Surrogate-model predictions for known or invented materials (not first-principles results):

Q: What does ML-DFT-r2SCAN give for a Pt₄Rh₂Y₅(100) slab [Pbam]?
A: The E_vac − EF is 3.39 eV.

Task: estimate the ML-DFT-r2SCAN result for a dilute Sn solute in Ti [Fm-3m].
Answer: solution enthalpy referenced to the pure solute element -1.28 eV

Q: What does ML-DFT-r2SCAN give for a Ca₂F₆Mn(0001) slab [P3̄m1]?
A: The ionization energy is 5.82 eV.

Task: estimate the ML-r2SCAN+U+rVV10 result for Al₆Br₆I₁₈MnNi₂ [R3].
Answer: estimated band gap 1.82 eV

Task: estimate the ML-r2SCAN+rVV10 with HSE06 band edges result for a phosphorus dopant on a silicon site in Co₃La₃S₄SiTe [Pm] (remark: further charges may be stable).
Answer: (+/0) defect level above the top of the valence band 0.72 eV

Task: estimate the ML-DFT-HSE06 result for Nb₄Ni₃S₁₆ [C2/m].
Answer: estimated band gap 0.00 eV

Q: What does ML-DFT-r2SCAN give for ordered ZnGeSb₁.₅P₀.₅ [C2]?
A: The r2SCAN-BTE orientationally averaged lattice thermal conductivity at 300 K in the isotopically pure limit is 13.5 W/m·K.

Q: What does ML-DFT-HSE06 give for B₆Ba₇O₁₈Pt [R3̄]?
A: The ΔEf is -2.64 eV atom⁻¹.

Task: estimate the ML-DFT-r2SCAN result for La2Bi2Hf3O12 [I4/mmm].
Answer: ΔEf -3.12 eV atom⁻¹

Q: What does ML-r2SCAN+U give for Gd4MnGeBO11 [P-1]?
A: The bulk elastic modulus is 153 GPa.

Q: What does ML-r2SCAN+D4 give for AgAsS₃ [R3m]?
A: The shear elastic modulus is 10.9 GPa.

Task: estimate the ML-DFT-r2SCAN result for CuMgY₄ [F4̄3m].
Answer: bulk elastic modulus 48.5 GPa